Estimated by a model fitted to DFT

crystal  symmetry  case  functional  remark  result
zinc-blende SiC  -  Mn atom occupying a Si site next to S replacing a C atom  estimated HSE06  -  equilibrium binding energy at the conduction band's bottom 1.66 eV
wurtzite GaN  P63mc  Ta_Ga-Ta_Ga pair  ML-predicted HSE06  shallow levels aren't counted  E(+1/0) − E_VBM 2.89 eV
monoclinic HfO2  -  complex of substitutional O on the Hf site and the Hf_i defect at nearest-neighbour separation  surrogate HSE06  shallow levels aren't counted  transition level above valence band (0/-1) 4.34 eV
α-quartz SiO2  -  F on O's site next to Y on Si's site  ML-HSE06  -  association energy for F_O(+1) + Y_Si(-1) → F_O–Y_Si(0) 2.81 eV
HfZrO4  Pc  Ca occupying one Zr site immediately neighbouring the Hf vacancy, an ordered alloy  surrogate HSE06  shallow levels aren't counted  -2/-3 level relative to the VBM 2.05 eV
hafnon, HfSiO4  -  sodium on the hafnium site next to titanium at a silicon site  ML-estimated HSE06  -  energy gain upon Na_Hf(0) + Ti_Si(0) → Na_Hf–Ti_Si(0) 0.5 eV
β-Si3N4  -  nearest-neighbor pair of Re in place of one Si atom and an In atom occupying a Si site  ML-HSE06  -  association energy for In_Si(-1) + Re_Si(-1) → In_Si–Re_Si(-2) -0.35 eV
hexagonal BN  -  complex of a Zn_B substitution and a vacant N site  ML-estimated HSE06  -  binding energy of the complex formed via Zn_B(-1) + v_N(0) → Zn_B–v_N(-1) 3.18 eV
diamond cubic Si  Fd-3m  nearest-neighbor pair of a Si interstitial and a N_Si substitution  surrogate HSE06  -  Fermi-level-dependent binding energy at the conduction band's bottom 3.77 eV
cubic AlAs  -  C on the Al sublattice and one Li atom in an interstitial position on neighbouring sites  surrogate HSE06  -  equilibrium binding energy at the conduction band's bottom 0.94 eV
α-Al2O3  -  C-on-Al substitution as a nearest neighbour of Mn on the Al sublattice  ML-predicted HSE06  -  binding energy (positive if they attract) (Fermi level at the valence band's top) -0.47 eV
wurtzite AlN  -  B_Al substitution paired with substitutional Ga on the N sublattice  surrogate HSE06  -  binding energy (positive if they attract) (B_Al(0) + Ga_N(+4) → B_Al–Ga_N(+4)) 2.58 eV
β-Ga2O3  -  Sn on Ga's site next to interstitial N  ML-estimated HSE06  -  binding energy (positive if they attract) (Fermi level at the conduction band's bottom) 0.62 eV
germanium  -  P on Ge's site next to interstitial Co  ML-estimated HSE06  -  fixed-charge binding energy (q = +2) -0.37 eV
monoclinic ZrO2  P21/c  one Be atom in place of a host Zr atom directly beside substitutional Al on the Zr site  ML-predicted HSE06  -  defect-pair binding energy for Al_Zr(+1) + Be_Zr(+1) → Al_Zr–Be_Zr(+2) 1.29 eV
bixbyite In2O3  -  F substituting for O next to an extra, interstitial C atom  ML-predicted HSE06  shallow levels aren't counted  energy of the +3/+1 transition above the valence band top 1.98 eV